a-Hf0.39Zr0.36La0.25O1.71N0.11 was studied in ML-r2SCAN+rVV10 (remark: a learned potential made the glass), where its Young's modulus equals 121 GPa.
a-B2O3–HfO2–SiO2 (40.8 mol% B2O3, 35.2 mol% HfO2, 23.9 mol% SiO2) was studied in ML-r2SCAN+rVV10 (remark: a learned potential made the glass), where its Young's modulus equals 58 GPa.
amorphous Zr64H24N12 at 2.090 g/cm³ was studied in ML-r2SCAN+rVV10 (remark: a learned potential made the glass), where its Young's modulus equals 103 GPa.
a-HfO2-TiO2-PbO (molar ratio 87:10:3) was studied in ML-r2SCAN+rVV10 (remark: a learned potential made the glass), where its Young's modulus equals 143 GPa.
Within ML-r2SCAN+rVV10, Ti78Sb22 amorphous alloy (remark: a learned potential made the glass) is found to have a Young's modulus of 102 GPa.
Within ML-r2SCAN+rVV10, amorphous H55Zr23Si10O12 at 2.289 g/cm³ (remark: a learned potential made the glass) is found to have a Young's modulus of 129 GPa.
a-SiO2-WO3 (molar ratio 82:18) was studied in ML-r2SCAN+rVV10 (remark: a learned potential made the glass), where its Young's modulus equals 55 GPa.
Within ML-r2SCAN+rVV10, a-SiO2–La2O3–Y2O3–Al2O3 (72.6 mol% SiO2, 14.6 mol% La2O3, 8.9 mol% Y2O3, 3.8 mol% Al2O3) (remark: a learned potential made the glass) is found to have a Young's modulus of 79 GPa.
Within ML-r2SCAN+rVV10, a-Te75Y20As5 (remark: a learned potential made the glass) is found to have a Young's modulus of 24.9 GPa.
Within ML-r2SCAN+rVV10, amorphous Ti51Mo49 oxynitride with 33% N (remark: a learned potential made the glass) is found to have a Young's modulus of 129 GPa.
Zr54Au19Y18Cu9 amorphous alloy was studied in ML-r²SCAN (remark: a learned potential made the glass; the modulus is about 15% above a fully relaxed glass's), where its Young's modulus equals 61 GPa.
Ca81Al13Nb6 amorphous alloy was studied in ML-r²SCAN (remark: a learned potential made the glass; the modulus is about 15% above a fully relaxed glass's), where its Young's modulus equals 20.1 GPa.
Within ML-r2SCAN+rVV10, a-ZnO–SnO2–SiO2 (42 mol% ZnO, 35 mol% SnO2, 23 mol% SiO2) (remark: a learned potential made the glass) is found to have a Young's modulus of 99 GPa.
amorphous Nb78Sc14Cr8 oxynitride with 38% N was studied in ML-r2SCAN+rVV10 (remark: a learned potential made the glass), where its Young's modulus equals 123 GPa.
a-Se40S31Nb29 was studied in ML-r2SCAN+rVV10 (remark: a learned potential made the glass), where its Young's modulus equals 34.2 GPa.
Within ML-r2SCAN+rVV10, a-SiO2–Al2O3–GeO2–Y2O3 (66.7 mol% SiO2, 10.9 mol% Al2O3, 18.4 mol% GeO2, 4 mol% Y2O3) (remark: a learned potential made the glass) is found to have a Young's modulus of 70 GPa.